Learned estimates of DFT results for known or invented materials (not calculations):

* CrCo6Y (No. 123): ML-r2SCAN ε″ (interband, 1.25 eV) 41.9